Machine-learning estimates, not calculations

With surrogate HSE06, we obtain for B migration by the interstitial mechanism in ZnO (P63mc) (wurtzite, charge -1) a migration barrier of 1.4 eV. With ML-estimated HSE06, we obtain for La on Sn's site next to Te on O's site in rutile SnO2 (P42/mnm) (remark: shallow levels aren't counted) a charge-state transition level (-/+) referenced to the VBM of 1.79 eV. Calculations on the Re_{Mo}–Ta_{Mo} center in molybdenite (molybdenum disulfide) (P63/mmc, #194) with estimated HSE06 (remark: shallow levels aren't counted) yield a charge-state transition level (-/0) referenced to the VBM of 1.42 eV. With ML-predicted HSE06, we obtain for the Ag_{Si}–Ge_{Si} center in diamond cubic silicon (remark: shallow levels aren't counted) a charge-state transition level (0/+) referenced to the VBM of 0.19 eV. With ML-estimated r²SCAN, we obtain for interstitial Hf diffusion in tetragonal tin monoxide (P4/nmm, #129) (q = +1) a migration barrier of 1.26 eV. Calculations on the Na_{Hf}–Ta_{Hf} center in monoclinic hafnium oxide with estimated HSE06 yield an E_bind (positive means attraction) for Fermi level at the host's own trapped hole's level of -0.12 eV. Calculations on the Al_{Si}–O_{i} center in quartz (silica) (P3221, #154) with surrogate HSE06 yield an E_bind (positive means attraction) for (Al_{Si}–O_{i})[3-] formed from Al_{Si}[-] + O_{i}[2-] of -1.47 eV. Calculations on the Hf_{B}–O_{N} center in cubic boron nitride with ML-predicted HSE06 yield an E_bind (positive means attraction) for (Hf_{B}–O_{N})[+] formed from Hf_{B}[0] + O_{N}[+] of 1.34 eV. With surrogate r²SCAN, we obtain for migration of the S_{O}–V_{O} pair in zircon-type ZrSiO4 (I41/amd, #141) (q = +2) a migration barrier of 2.34 eV. With ML-predicted HSE06, we obtain for Ta on Ga's site next to interstitial Be in wurtzite GaN (P63mc) (remark: shallow levels aren't counted) a charge-state transition level (2+/4+) referenced to the VBM of 1.64 eV. With surrogate HSE06, we obtain for C on O's site next to interstitial Li in monoclinic ZrO2 (P21/c) (remark: shallow levels aren't counted) a charge-state transition level (-/+) under the CBM of 2.48 eV. With ML-estimated HSE06, we obtain for the Li_{Si}–S_{N} center in beta-silicon nitride (P63/m, #176) (remark: shallow levels aren't counted) a charge-state transition level (2-/-) referenced to the VBM of 2.04 eV. Calculations on the Sb_{Ga}–Na_{i} center in monoclinic gallium oxide with ML-predicted HSE06 yield an E_bind (positive means attraction) for (Sb_{Ga}–Na_{i})[+] formed from Sb_{Ga}[0] + Na_{i}[+] of 0.16 eV. With ML-estimated HSE06, we obtain for the C_{O}–Cl_{i} center in anatase titanium dioxide (remark: shallow levels aren't counted) a charge-state transition level (2-/-) under the CBM of 0.13 eV. With ML-estimated HSE06, we obtain for the V_{Zn}–C_{i} center in zinc-blende ZnS an E_bind (positive means attraction) for neutral pair from neutral constituents of 4.11 eV. With ML-predicted HSE06, we obtain for the Fe_{Sr}–Sc_{Ti} center in antiferrodistortive strontium titanate an E_bind (positive means attraction) for neutral pair from neutral constituents of 1.32 eV. With surrogate HSE06, we obtain for the La_{Al}–Al_{i} center in α-alumina an E_bind (positive means attraction) for (La_{Al}–Al_{i})[-] formed from La_{Al}[0] + Al_{i}[-] of 1.03 eV. With ML-HSE06, we obtain for migration of the Re_{Si}–V_{Si} pair in 4H-silicon carbide (P63mc, #186) (q = +2) a migration barrier of 5.5 eV. With ML-predicted HSE06, we obtain for the Ge_{In}–V_{In} center in zinc-blende indium phosphide (remark: shallow levels aren't counted) a charge-state transition level (0/+) referenced to the VBM of 0.2 eV. Calculations on the complex formed by B at the Mg position and the vanadium interstitial in B1 magnesium oxide with ML-HSE06 yield an E_bind (positive means attraction) for (B_{Mg}–vanadium_{i})[+] formed from B_{Mg}[+] + vanadium_{i}[0] of 2.62 eV. Calculations on the In_{Zn}–Mn_{i} center in cubic zinc selenide with ML-predicted HSE06 (remark: shallow levels aren't counted) yield a charge-state transition level (2+/3+) referenced to the VBM of 0.2 eV. With ML-estimated HSE06, we obtain for the Bi_{Ge}–F_{i} center in zinc-blende Si0.5Ge0.5 (chemically ordered alloy) an E_bind (positive means attraction) for (Bi_{Ge}–F_{i})[0] formed from Bi_{Ge}[+] + F_{i}[-] of 0.54 eV. With ML-estimated HSE06, we obtain for the Ba_{Ga}–Fe_{In} center in IGZO (InGaZnO4) (P2/m, #10) (chemically ordered alloy) an E_bind (positive means attraction) for (Ba_{Ga}–Fe_{In})[2+] formed from Ba_{Ga}[+] + Fe_{In}[+] of 0.31 eV. With ML-estimated r²SCAN, we obtain for migration of the W_{In}–V_{In} pair in bixbyite indium oxide (Ia-3, #206) (q = 0) a migration barrier of 3.3 eV.